Estimates from a network trained on simulations (not simulated directly).

| crystal | symmetry | system | theory | remark | result |
|---|---|---|---|---|---|
| CdSe(10-10) contacted by CaBi2 | - | - | ML-r2SCAN with HSE06 band edges | this method failed a lab check | barrier height ΦBn -0.39 eV |
| MgSc2F8(11-3) surface | C2/m, monoclinic | - | ML-DFT (r2SCAN) | - | ionization energy 9.49 eV |
| melt-quenched amorphous Zr–Ta–W–P (51 at.% Zr, 19 at.% Ta, 11 at.% W and 19 at.% P) | - | - | ML-DFT (r2SCAN) | a learned potential made the glass; the modulus is about 15% above a fully relaxed glass's | Young's modulus of elasticity 126 GPa |
| RbGaCl4 (rubidium gallium tetrachloride) | Pnma, orthorhombic | - | ML-r2SCAN+rVV10 | - | ΔEf -1.81 eV/atom |
| BaSF | C2/m, monoclinic | - | ML-DFT (r2SCAN) | - | ε∞ 3.41 |
| Pd(001) on TiSi2(001) (C49 structure) | - | - | ML-r2SCAN+rVV10 | this method failed a lab check | interface separation energy 4.74 J/m² |
| NbIn4SnO2 | C2/m, monoclinic | neutral vacant Nb site (Va(Nb)), Nb-rich | ML-r2SCAN+U | - | E_form 2.71 eV |
| two-layer VSe4Br | - | - | ML-r2SCAN+rVV10 | this method failed a lab check | separation energy per unit area 0.277 J/m² |
| BeS (beryllium monosulfide) | F-43m, cubic | (110) face | an ML model of the study of adsorption in HSE06+D4 (starting from r2SCAN's structures) | - | ΔE_ads of H (HSE06-D4) 1.72 eV |
| TlHg2S3F19 | Cm, monoclinic | - | ML-r2SCAN+rVV10 | - | effective mass of electrons 1.64 m₀ |
| MgHgTe2 | I-4, tetragonal | Te diffusing interstitially, path: the easiest | ML-HSE06 on a learned potential's paths | - | activation energy for migration 0.24 eV |
| amorphous Sb63Al23Y9Ti5 oxynitride with 28% N | - | - | ML-hybrid DFT (HSE06) | a learned potential made the glass | predicted energy gap including band tails 2.90 eV |